# Estimates from a network trained on simulations for real and hypothetical materials

We ran ML-HSE06+SOC on the AlAsP (P fraction 0.9375)/InAlP (In fraction 0.625) interface, pseudomorphic on AlAs0.8125P0.1875(001) (remark: this method failed a lab check) and found that its VBM of the first layer relative to the second layer is -0.27 eV.
We ran ML-HSE06+SOC on the SiGe (Ge fraction 0.875)/Si0.65625Ge0.28125Sn0.0625 interface, pseudomorphic on Si(001) (remark: this method failed a lab check) and found that its VBM of the first layer relative to the second layer is 0.40 eV.
When Ge0.90625Sn0.09375/In0.0625Al0.8125Ga0.125As on In0.6875Al0.3125P(110) is calculated with ML-HSE06+SOC (remark: this method failed a lab check), the VBM of the first layer relative to the second layer is 1.13 eV.
We ran ML-HSE06+SOC on ZnS0.0625Te0.9375/In0.6875Ga0.3125As0.4375P0.5625 on GaAs(110) (remark: this method failed a lab check) and found that its VBM of the first layer relative to the second layer is 0.31 eV.
We ran ML-HSE06+SOC on In0.6875Al0.3125As0.875P0.125/In0.125Al0.75Ga0.125As0.625P0.375 on GaAs(001) (remark: this method failed a lab check) and found that its VBM of the first layer relative to the second layer is 0.56 eV.
When the GaAsP (P fraction 0.125)/InGaAs (In fraction 0.9375) interface, pseudomorphic on GaAs(001) is calculated with ML-HSE06+SOC (remark: this method failed a lab check), the VBM of the first layer relative to the second layer is -0.37 eV.
When the InGaSb (In fraction 0.125)/In0.5625Ga0.4375As0.8125Sb0.1875 interface, pseudomorphic on GaAs0.25Sb0.75(001) is calculated with ML-HSE06+SOC (remark: this method failed a lab check), the VBM of the first layer relative to the second layer is 0.57 eV.
When the AlGaN (Al fraction 0.875)/InAlN (In fraction 0.375) interface, pseudomorphic on GaN(0001) is calculated with ML-HSE06+SOC (remark: this method failed a lab check), the VBM of the first layer relative to the second layer is -0.55 eV.
When In0.6875Ga0.3125P/ZnS0.125Se0.875 on GaAs(001) is calculated with ML-HSE06+SOC (remark: this method failed a lab check), the VBM of the first layer relative to the second layer is 0.51 eV.
We ran ML-HSE06+SOC on the ZnTe/InAs0.375P0.5Sb0.125 interface, pseudomorphic on GaSb(001) (remark: this method failed a lab check) and found that its VBM of the first layer relative to the second layer is -0.07 eV.
We ran ML-HSE06+SOC on the InAlAs (In fraction 0.1875)/In0.6875Al0.3125As0.25P0.75 interface, pseudomorphic on InP(001) (remark: this method failed a lab check) and found that its VBM of the first layer relative to the second layer is 0.09 eV.
When the InGaAs (In fraction 0.25)/SiGe (Ge fraction 0.84375) interface, pseudomorphic on Ge0.9Sn0.1(001) is calculated with ML-HSE06+SOC (remark: this method failed a lab check), the VBM of the first layer relative to the second layer is -0.46 eV.
We ran ML-HSE06+SOC on AlAs0.625Sb0.375/Al0.4375Ga0.5625As0.5Sb0.5 on AlP0.3125Sb0.6875(001) (remark: this method failed a lab check) and found that its VBM of the first layer relative to the second layer is -0.28 eV.
When the MgZnO (Mg fraction 0.125)/InAlN (In fraction 0.125) interface, pseudomorphic on ZnO(10−10) is calculated with ML-HSE06+SOC (remark: this method failed a lab check), the VBM of the first layer relative to the second layer is 0.33 eV.
We ran ML-HSE06+SOC on In0.5Ga0.5P/Al0.6875Ga0.3125As on AlP0.8125Sb0.1875(001) (remark: this method failed a lab check) and found that its VBM of the first layer relative to the second layer is -0.10 eV.
When the AlAsSb (Sb fraction 0.5625)/InAlAs (In fraction 0.25) interface, pseudomorphic on GaAs(001) is calculated with ML-HSE06+SOC (remark: this method failed a lab check), the VBM of the first layer relative to the second layer is 0.64 eV.